Machine-learning estimates, not calculations

{"compound": "Ge-I", "system": "interstitial N next to interstitial O", "method": "ML-HSE06", "binding energy of the pair in charge state -1 [eV]": 0.93}
{"compound": "low quartz (SiO2)", "system": "B occupying one Si site paired with the Ag_Si substitutional defect at nearest-neighbour distance", "method": "ML-predicted HSE06", "binding energy (positive if they attract) (Ag_Si(0) + B_Si(0) → Ag_Si–B_Si(0)) [eV]": 1.63}
{"compound": "HfZrO4", "space_group": "Pc", "system": "Al on the Hf sublattice in the first coordination shell of W substituting for Hf, an ordered alloy", "method": "estimated HSE06", "energy lowering upon pairing, Al_Hf(-1) + W_Hf(0) → Al_Hf–W_Hf(-1) [eV]": 0.07}
{"compound": "wurtzite AlN", "space_group": "P63mc", "system": "interstitial Ni next to an extra, interstitial Ni atom", "method": "estimated HSE06", "binding energy, neutral complex from neutral partners [eV]": 0.46}
{"compound": "β-Ga2O3", "system": "complex of an extra, interstitial H atom and a Li_i interstitial", "method": "ML-estimated HSE06", "binding energy, neutral complex from neutral partners [eV]": 0.03}
{"compound": "hexagonal La2O3", "space_group": "P-3m1", "system": "substitutional P on the La site adjacent to F at a site normally held by O", "method": "ML-estimated HSE06", "fixed-charge binding energy (q = +1) [eV]": 0.38}
{"compound": "θ-Al2O3", "system": "nearest-neighbor pair of a N_i interstitial and tin on the aluminum site", "method": "surrogate HSE06", "binding energy for all-neutral constituents [eV]": 3.2}
{"compound": "bulk hexagonal BN", "system": "single H interstitial as a nearest neighbour of the W-on-B substitution", "method": "estimated HSE06", "binding energy evaluated at the conduction band's bottom [eV]": 0.74}
{"compound": "zinc-blende InP", "system": "B_In-V_In pair", "method": "ML-predicted HSE06", "energy gain upon B_In(0) + v_In(-1) → B_In–v_In(-1) [eV]": 0.2}
{"compound": "polar orthorhombic HfO2", "system": "B replacing a Hf atom next to N replacing an O atom", "method": "ML-estimated HSE06", "pair binding energy for a Fermi level at the host's own trapped hole's level [eV]": 2.6}
{"compound": "diamond", "system": "nearest-neighbor pair of a Cr interstitial and F in place of one C atom", "method": "ML-estimated HSE06", "pair binding energy (F_C(-1) + Cr_i(0) → F_C–Cr_i(-1)) [eV]": 6.66}
{"compound": "monoclinic ZrO2", "system": "1NN complex of Ta at a site normally held by Zr with the Ta-on-Zr substitution", "method": "estimated HSE06", "neutral complex dissociation energy [eV]": 0.16}